Machine-learning estimates, not calculations

## rock-salt MgO, complex of Br at an O site and Ni replacing a Mg atom
surrogate HSE06 results
binding energy evaluated at the conduction band's bottom: 1.8 eV

## rhombohedral LaAlO3, As on the O sublattice as a nearest neighbour of Ca at a site normally held by La
surrogate HSE06 results
remark: shallow levels aren't counted
-1/-2 charge-state transition energy above the VBM: 2.73 eV

## low quartz (SiO2), S_O substitution paired with Te replacing an O atom
ML-estimated HSE06 results
defect-pair binding energy for S_O(0) + Te_O(+1) → S_O–Te_O(+1): 0.94 eV

## 3C-SiC, Na interstitial and H at an interstitial site on neighbouring sites
ML-predicted HSE06 results
remark: shallow levels aren't counted
CBM-referenced depth of ε(+2/0): 1.01 eV

## anatase TiO2, extra Co atom between lattice sites next to Y occupying one Ti site
surrogate HSE06 results
fixed-charge binding energy for Y_Ti(-1) + Co_i(+3) → Y_Ti–Co_i(+2): 0.35 eV

## cubic CdTe, extra H atom between lattice sites paired with substitutional Sb on the Cd site at nearest-neighbour distance
ML-estimated HSE06 results
energy gain upon Sb_Cd(+1) + H_i(-1) → Sb_Cd–H_i(0): 0.77 eV

## Si-I, Co at an interstitial site paired with the As-on-Si substitution at nearest-neighbour distance
ML-HSE06 results
remark: shallow levels aren't counted
thermodynamic +2/+1 level above the valence band: 0.66 eV

## polar orthorhombic HfO2, mobile interstitial N [-3]
ML-predicted HSE06 results
migration enthalpy: 1.32 eV

## cubic BAs (F-43m), single Be atom replacing B adjacent to an extra O atom between lattice sites
estimated HSE06 results
pair binding energy for a Fermi level at the valence band's top: 0.31 eV

## Ga2O3, interstitial C atom in the +2 charge state, β-phase
estimated HSE06 results
diffusion barrier: 1.31 eV

## zinc-blende GaP, missing P atom next to an extra, interstitial Na atom
ML-HSE06 results
pair binding energy at total charge -2: 1.8 eV

## zinc-blende GaAs, Re_Ga-C_i complex
surrogate HSE06 results
binding energy of the 0 complex: 0.99 eV

## rutile SnO2 (P42/mnm), one Li atom in place of a host Sn atom immediately neighbouring one N atom in an interstitial position
ML-predicted HSE06 results
remark: shallow levels aren't counted
ε(0/-1) referenced to the valence band edge: 1.67 eV

## bixbyite In2O3, nearest-neighbour pair of Si on the In sublattice and the Cu_In substitutional defect
estimated HSE06 results
pair binding energy for a Fermi level at mid-gap: 0.86 eV

## wurtzite GaN (P63mc), complex of a Co atom at an interstitial site and an extra, interstitial F atom
ML-HSE06 results
charge-conserving binding energy for Co_i(+2) + F_i(0) → Co_i–F_i(+2): 1.36 eV

## diamond (carbon), vanadium interstitial defect adjacent to a substitutional Al impurity
surrogate HSE06 results
E_b (energy cost of separating the pair) for Al_C× + vanadiumᵢ•• ⇌ (Al_C-vanadiumᵢ)••: 2.32 eV